Surrogate-model predictions

formula & method & remark & work of separation (WoS) [J/m²] \\
\hline
film of tetragonal CuAlS$_2$ (101) on tetragonal PtS (110) & ML-predicted r2SCAN+rVV10 & - & 1.24 \\
Cmcm YGe3(010) on P-3m1 CaZn2P2(0001) & ML-predicted r2SCAN+rVV10 & this method failed a lab check: work of separation & 1.43 \\
film of monoclinic MoO$_2$ (010) on hexagonal MoC (11$\bar{2}$0) & ML-predicted r2SCAN+rVV10 & - & 2.65 \\
film of rhombohedral As (0001) on trigonal IrGe$_4$ (10$\bar{1}$1) & ML-predicted r2SCAN+rVV10 & - & 0.6 \\
film of tetragonal ZnSnP$_2$ (100) on cubic AlP (110) & ML-predicted r2SCAN+rVV10 & - & 1.1 \\
film of tetragonal PrOI (001) on trigonal SrZn$_2$P$_2$ (10$\bar{1}$1) & ML-predicted r2SCAN+rVV10 & - & 0.25 \\
film of monoclinic AlNbO$_4$ (20$\bar{1}$) on cubic MnS (100) & ML-predicted r2SCAN+rVV10 & - & 0.71 \\
film of cubic BaS (100) on P-AuBr (001) & ML-predicted r2SCAN+rVV10 & - & 0.25 \\